Surrogate-model predictions

{"compound": "cubic Mo3Si (110) grown on rhombohedral AgInO2 (01-12)", "method": "ML-predicted r²SCAN+rVV10", "remark": "this method failed a lab check: work of separation", "work of separation [J/m²]": 2.71}
{"compound": "Al(111) on MoB2(01−12) (rhombohedral MoB2 structure)", "method": "ML-predicted r²SCAN+rVV10", "remark": "this method has passed no lab check, and failed one on pairs that react", "work of separation [J/m²]": 3.03}
{"compound": "P6/mmm LaZn5(10-10) on I4/mmm OsAl2(001)", "method": "ML-predicted r²SCAN+rVV10", "remark": "this method failed a lab check: work of separation", "work of separation [J/m²]": 2.37}
{"compound": "rhombohedral PtTe (0001) grown on tetragonal BaTiO3 (110)", "method": "ML-predicted r²SCAN+rVV10", "remark": "this method failed a lab check: work of separation", "work of separation [J/m²]": 0.38}
{"compound": "anti-PbCl2-type Cs2S (100) grown on cubic GaP (100)", "method": "ML-predicted r²SCAN+rVV10", "work of separation [J/m²]": 0.76}
{"compound": "Fddd TiGe2(111) on C2/c Ta2O5(111)", "method": "ML-predicted r²SCAN+rVV10", "remark": "this method failed a lab check: work of separation", "work of separation [J/m²]": 0.7}
{"compound": "Pm-3m Sc3InN(110) on Pnma NdRhO3(100)", "method": "ML-predicted r²SCAN+rVV10", "remark": "this method failed a lab check: work of separation", "work of separation [J/m²]": 4}
{"compound": "cubic LaB6 (111) grown on CsCl-type YbIn (111)", "method": "ML-predicted r²SCAN+rVV10", "work of separation [J/m²]": 1.63}
{"compound": "CsCl-type SmRh (100) grown on cubic KMgF3 (100)", "method": "ML-predicted r²SCAN+rVV10", "remark": "this method failed a lab check: work of separation", "work of separation [J/m²]": 0.92}
{"compound": "bcc Li (110) grown on cubic HfW2 (110)", "method": "ML-predicted r²SCAN+rVV10", "work of separation [J/m²]": 2.3}
{"compound": "cubic Pd3Sn (100) grown on orthorhombic IrGe (001)", "method": "ML-predicted r²SCAN+rVV10", "work of separation [J/m²]": 3.21}
{"compound": "pyrochlore Bi2Ru2O7 (110) grown on cubic YIr2 (110)", "method": "ML-predicted r²SCAN+rVV10", "work of separation [J/m²]": 3.02}
{"compound": "Ni(001) on V-ended V3Si(111) (A15 structure)", "method": "ML-predicted r²SCAN+rVV10", "remark": "this method has passed no lab check, and failed one on pairs that react", "work of separation [J/m²]": 4.77}
{"compound": "R-3m Bi2Te2S(0001) on I-42d CdSnAs2(110)", "method": "ML-predicted r²SCAN+rVV10", "work of separation [J/m²]": 0.24}
{"compound": "pyrite-type PdAs2 (100) grown on rock-salt CdO (100)", "method": "ML-predicted r²SCAN+rVV10", "remark": "this method failed a lab check: work of separation", "work of separation [J/m²]": 0.97}
{"compound": "tetragonal Ta2Se (001) grown on cubic Ti2C (110)", "method": "ML-predicted r²SCAN+rVV10", "work of separation [J/m²]": 1.77}
{"compound": "NaCl-type ThSe (100) grown on hexagonal AuSn (10-11)", "method": "ML-predicted r²SCAN+rVV10", "work of separation [J/m²]": 1.56}
{"compound": "Fm-3m DyH2(111) on Cmcm NiB(111)", "method": "ML-predicted r²SCAN+rVV10", "work of separation [J/m²]": 2.47}
{"compound": "cubic KCl (100) grown on cubic GaP (100)", "method": "ML-predicted r²SCAN+rVV10", "work of separation [J/m²]": 0.31}
{"compound": "Fdd2 Y3Ge5(001) on Pm-3m NbIr3(100)", "method": "ML-predicted r²SCAN+rVV10", "work of separation [J/m²]": 5.23}
{"compound": "I-4 ZnAl2Se4(100) on I41/a SrZnF4(001)", "method": "ML-predicted r²SCAN+rVV10", "work of separation [J/m²]": 0.32}
{"compound": "hexagonal NbN (10-12) grown on tetragonal Sr4P2O (001)", "method": "ML-predicted r²SCAN+rVV10", "remark": "this method failed a lab check: work of separation", "work of separation [J/m²]": 1.96}
{"compound": "WC-type ZrTe (11-20) grown on B2 PrMg (100)", "method": "ML-predicted r²SCAN+rVV10", "work of separation [J/m²]": 1.69}
{"compound": "C2/c Y2SiO5(11-1) on R-3m KLaTe2(0001)", "method": "ML-predicted r²SCAN+rVV10", "work of separation [J/m²]": 0.7}